ML-HSE06 hybrid DFT gives Bi2Te2S in I4/mmm a refractive index of 4.54.
ML-r2SCAN meta-GGA gives HgMg2GeTeSe3 in Cm, No. 8 (T/K = 300) a percentage contribution of four-phonon processes to the scattering of heat-carrying phonons of 23.8.
ML-r2SCAN meta-GGA gives GaZrHf2 in P4/mmm, No. 123 a universal elastic anisotropy index of 0.63.
ML-r2SCAN shifted to the HSE06 gap gives TiLi4S4 in I-42m, No. 121 an Abbe number of 13.5.
ML-r2SCAN meta-GGA gives Sr3In2O5S in P4/mmm a stiffness coefficient c33 of 117 GPa.
ML-r2SCAN meta-GGA predicts that CuCrIrO6 in P-31c has a maximum atomic magnetic moment μ_max of 1.61 μB.
ML-r2SCAN+rVV10 shifted to the HSE06 gap predicts that HgIF2 in P-1, No. 2 has a predicted onset energy in excess of the band gap Eg of 0.692 eV.
ML-r2SCAN meta-GGA predicts that Ir6Ti2TaMg3Ca2 in R-3m, No. 166 has a bulk modulus B of 130 GPa.
ML-r2SCAN meta-GGA predicts that RbAt in Fm-3m, No. 225 has a ρ_calc of 4.57 g/cm3.
ML-r2SCAN meta-GGA gives IrInP in P21/c a predicted hydrostatic deformation potential of the gap (dE_g/dlnV) of -1.11 eV.
ML-r2SCAN meta-GGA gives Ir2Rh5Mo in I4/mmm, No. 139 a density of states at the Fermi energy of 0.90 per eV per atom.
ML-r2SCAN with spin–orbit coupling gives BiLaBa3O12 in Pm, No. 6 a r2SCAN band gap with spin-orbit coupling of 1.49 eV.
ML-r2SCAN meta-GGA gives BiAu4Y in F-43m, No. 216 a formation energy per atom including spin-orbit coupling of -0.40 eV/atom.
ML-r2SCAN meta-GGA gives Au2Pt2VScDy2 in P4/mmm, No. 123 (remark: 4f moments left out) a spin wave (SW) bandwidth WSW of 94 meV.
ML-r2SCAN meta-GGA gives TiTa2Mn3 in P4/mmm an imaginary part of the dielectric constant due to interband transitions at 1.25 eV of 14.1.
ML-r2SCAN+rVV10 with HSE06 band edges gives interstitial Se in Ba2SeO in R-3m (in the growth that favours it most) (remark: further charges may be stable) a defect formation energy at the valence band maximum (q = +2) of 1.39 eV.